# Estimates from a network trained on simulations for known or invented materials

When Y$_3$Al/ZrO$_2$ is calculated with ML-r²SCAN (remark: a learned potential made the glass; this method failed a lab check), the effective work function is 3.6 eV.
We ran ML-r²SCAN on largely disordered SrBa on amorphous HfO2 with 2 O/nm² between them (remark: a learned potential made the glass; this method failed a lab check) and found that its effective work function is 3.3 eV.
When Sn3Ta on amorphous HfO2 is calculated with ML-r²SCAN (remark: a learned potential made the glass; this method failed a lab check), the effective work function is 4.3 eV.
When Cu$_3$Ca/HfO$_2$ is calculated with ML-r²SCAN (remark: a learned potential made the glass; this method failed a lab check), the effective work function is 3.4 eV.
When SbSr on amorphous ZrO2 with 4.5 O/nm² between them is calculated with ML-r²SCAN (remark: a learned potential made the glass; this method failed a lab check), the effective work function is 4.0 eV.
When LaPt on amorphous HfO2 is calculated with ML-r²SCAN (remark: a learned potential made the glass; this method failed a lab check), the effective work function is 3.4 eV.
We ran ML-r²SCAN on crystalline HfTaN$_2$/HfSiO$_4$, interfacial oxygen 7 nm⁻² (remark: a learned potential made the glass; this method failed a lab check) and found that its effective work function is 4.8 eV.
We ran ML-r²SCAN on AgPd/ZrO$_2$ (remark: a learned potential made the glass; this method failed a lab check) and found that its effective work function is 4.5 eV.
We ran ML-r²SCAN on largely disordered AgRe/Al$_2$O$_3$ (remark: a learned potential made the glass; this method failed a lab check) and found that its effective work function is 4.1 eV.
We ran ML-r²SCAN on AgIn on amorphous ZrO2 (remark: a learned potential made the glass; this method failed a lab check) and found that its effective work function is 4.0 eV.
When Tl$_3$Zr/HfSiO$_4$ is calculated with ML-r²SCAN (remark: a learned potential made the glass; this method failed a lab check), the effective work function is 4.0 eV.
When IrSc/Al$_2$O$_3$ is calculated with ML-r²SCAN (remark: a learned potential made the glass; this method failed a lab check), the effective work function is 3.6 eV.
We ran ML-r²SCAN on crystalline Ta3Ti on amorphous Al2O3 with 2 O/nm² between them (remark: a learned potential made the glass; this method failed a lab check) and found that its effective work function is 3.9 eV.
When crystalline Ag$_3$Mo/Al$_2$O$_3$, interfacial oxygen 4.5 nm⁻² is calculated with ML-r²SCAN (remark: a learned potential made the glass; this method failed a lab check), the effective work function is 5.3 eV.
We ran ML-r²SCAN on crystalline V3ZrN4 on amorphous HfO2 (remark: a learned potential made the glass; this method failed a lab check) and found that its effective work function is 3.8 eV.
When largely disordered Zr$_3$Ni/HfO$_2$ is calculated with ML-r²SCAN (remark: a learned potential made the glass; this method failed a lab check), the effective work function is 3.6 eV.